A selenium atom occupying a zirconium lattice site in Zr2Ru3Bi2 [R3m, #160] (growth conditions giving the lowest defect formation energy) was studied in ML-r2SCAN with HSE06 band edges (remark: further charges may be stable), where its formation energy with Fermi level in mid gap equals 2.18 eV.

Within ML-r2SCAN with HSE06 band edges, germanium on the magnesium site in MgGeF6 [R-3, #148] (growth conditions giving the lowest defect formation energy) (remark: further charges may be stable) is found to have a formation energy with Fermi level in mid gap of 0.17 eV.

Within ML-r2SCAN with HSE06 band edges, Ba vacancy in BaCaP3O2N5 [P21/c] (in the growth that favours it most) (remark: further charges may be stable) is found to have a formation energy with Fermi level in mid gap of 1.14 eV.

A selenium-site vacancy in Ag2SiTe2Se [Cmc21, #36] (growth conditions giving the lowest defect formation energy) was studied in ML-r2SCAN with HSE06 band edges (remark: further charges may be stable), where its formation energy with Fermi level in mid gap equals 1.18 eV.

A vanadium atom occupying an indium lattice site in CuInGeSe4 [I-4, #82] (growth conditions giving the lowest defect formation energy) was studied in ML-r2SCAN+rVV10 with HSE06 band edges (remark: further charges may be stable), where its formation energy with Fermi level in mid gap equals 0.79 eV.

Titanium on the silver site in Ag2Cu2TiS4 [I-42m, #121] (growth conditions giving the lowest defect formation energy) was studied in ML-r2SCAN+rVV10 with HSE06 band edges (remark: further charges may be stable), where its formation energy with Fermi level in mid gap equals 2.81 eV.

A sodium atom occupying a calcium lattice site in Ca2Si [Pnma, #62] (growth conditions giving the lowest defect formation energy) was studied in ML-r2SCAN with HSE06 band edges (remark: further charges may be stable), where its formation energy with Fermi level in mid gap equals 0.32 eV.

Within ML-r2SCAN with HSE06 band edges, Al on Si's site in Cu2ZnSiTeS3 [Cm] (in the growth that favours it most) (remark: further charges may be stable) is found to have a formation energy with Fermi level in mid gap of 0.07 eV.

A selenium-site vacancy in AlIrSe3 [R3m, #160] (growth conditions giving the lowest defect formation energy) was studied in ML-r2SCAN with HSE06 band edges (remark: further charges may be stable), where its formation energy with Fermi level in mid gap equals 2.14 eV.

Tin on the sulfur site in TiSn15S32 [R-3m, #166] (growth conditions giving the lowest defect formation energy) was studied in ML-r2SCAN+rVV10 with HSE06 band edges (remark: further charges may be stable), where its formation energy with Fermi level in mid gap equals 0.93 eV.

In on Bi's site in La4Bi2O9 [P1] was studied in an ML model of the study of a defect (r2SCAN, against HSE06's band edges) (remark: further charges may be stable), where its defect's formation energy in mid-gap, under the growth that favours it equals 0.79 eV.

Within ML-r2SCAN+rVV10 with HSE06 band edges, Br on Se's site in InSbSe [Pm] (in the growth that favours it most) (remark: further charges may be stable) is found to have a formation energy with Fermi level in mid gap of 0.78 eV.

Within ML-r2SCAN+rVV10 with HSE06 band edges, interstitial lithium in GeF4 [I4/mmm, #139] (growth conditions giving the lowest defect formation energy) (remark: further charges may be stable) is found to have a formation energy with Fermi level in mid gap of -0.53 eV.

Within ML-r2SCAN+rVV10 with HSE06 band edges, interstitial H in Ag3NbSe2S2 [Cmm2] (in the growth that favours it most) (remark: further charges may be stable) is found to have a formation energy with Fermi level in mid gap of 2.19 eV.

Within an ML model of the study of a defect (r2SCAN+rVV10, against HSE06's band edges), interstitial sulfur in Ge2As2Se5 [P-3m1, #164] (remark: further charges may be stable) is found to have a defect's formation energy in mid-gap, under the growth that favours it of 1.10 eV.

A cadmium-site vacancy in Cd2SnSiN4 [I-4, #82] (growth conditions giving the lowest defect formation energy) was studied in ML-r2SCAN with HSE06 band edges (remark: further charges may be stable), where its formation energy with Fermi level in mid gap equals 4.22 eV.

Si vacancy in BaSi4O9 [P-6c2] (in the growth that favours it most) was studied in ML-r2SCAN with HSE06 band edges (remark: further charges may be stable), where its formation energy with Fermi level in mid gap equals 4.71 eV.

Within ML-r2SCAN+rVV10 with HSE06 band edges, interstitial hydrogen in CsLaS4 [P4/nbm, #125] (growth conditions giving the lowest defect formation energy) (remark: further charges may be stable) is found to have a formation energy with Fermi level in mid gap of 1.20 eV.

A native oxygen interstitial in Ca2Mg3Zr5Ni5O20 [P42/mnm, #136] (growth conditions giving the lowest defect formation energy) was studied in ML-r2SCAN with HSE06 band edges (remark: further charges may be stable), where its formation energy with Fermi level in mid gap equals 1.24 eV.

Within ML-r2SCAN+rVV10 with HSE06 band edges, a polonium atom occupying an antimony lattice site in InAl2Sb3 [Cc, #9] (growth conditions giving the lowest defect formation energy) (remark: further charges may be stable) is found to have a formation energy with Fermi level in mid gap of 0.81 eV.

Within ML-r2SCAN+rVV10 with HSE06 band edges, a selenium atom occupying a phosphorus lattice site in In3AsP2 [Cc, #9] (growth conditions giving the lowest defect formation energy) (remark: further charges may be stable) is found to have a formation energy with Fermi level in mid gap of -0.21 eV.

H on N's site in C16H16N2O4 [P-1] (in the growth that favours it most) was studied in ML-r2SCAN with HSE06 band edges (remark: further charges may be stable), where its formation energy with Fermi level in mid gap equals 0.78 eV.

O on As's site in In2AsP [P-4m2] (in the growth that favours it most) was studied in ML-r2SCAN+rVV10 with HSE06 band edges (remark: further charges may be stable), where its formation energy with Fermi level in mid gap equals 1.45 eV.

O on P's site in GaP [P63mc] (in the growth that favours it most) was studied in ML-r2SCAN with HSE06 band edges (remark: further charges may be stable), where its formation energy with Fermi level in mid gap equals 2.27 eV.

Substitutional bromine in Te [P3121, #152] (growth conditions giving the lowest defect formation energy) was studied in ML-r2SCAN+rVV10 with HSE06 band edges (remark: further charges may be stable), where its formation energy with Fermi level in mid gap equals 1.15 eV.

A native oxygen interstitial in BaSr3Pd2O6 [Pmm2, #25] (growth conditions giving the lowest defect formation energy) was studied in ML-r2SCAN with HSE06 band edges (remark: further charges may be stable), where its formation energy with Fermi level in mid gap equals 1.24 eV.

A chlorine atom occupying a selenium lattice site in AgScSe2 [R-3m, #166] (growth conditions giving the lowest defect formation energy) was studied in ML-r2SCAN with HSE06 band edges (remark: further charges may be stable), where its formation energy with Fermi level in mid gap equals 0.95 eV.

P on Se's site in HgZn3Se4 [Pmn21] was studied in an ML model of the study of a defect (r2SCAN+rVV10, against HSE06's band edges) (remark: further charges may be stable), where its defect's formation energy in mid-gap, under the growth that favours it equals 0.96 eV.

Within ML-r2SCAN with HSE06 band edges, a tantalum atom occupying a tungsten lattice site in Ba3W2O9 [R-3c, #167] (growth conditions giving the lowest defect formation energy) (remark: further charges may be stable) is found to have a formation energy with Fermi level in mid gap of 0.17 eV.

Within ML-r2SCAN+rVV10 with HSE06 band edges, selenium on the magnesium site in Mg2TeSe [P-4m2, #115] (growth conditions giving the lowest defect formation energy) (remark: further charges may be stable) is found to have a formation energy with Fermi level in mid gap of 2.43 eV.

Within an ML model of the study of a defect (r2SCAN+rVV10, against HSE06's band edges), interstitial K in YAgGeTe3 [R3m] (remark: further charges may be stable) is found to have a defect's formation energy in mid-gap, under the growth that favours it of 2.58 eV.

Sb on Se's site in Ge4Se9 [Pca21] (in the growth that favours it most) was studied in ML-r2SCAN+rVV10 with HSE06 band edges (remark: further charges may be stable), where its formation energy with Fermi level in mid gap equals 1.96 eV.